La8AuTe6 (R-3) was studied in ML-r2SCAN+rVV10, where its formation energy from the elements equals -1.56 eV per atom.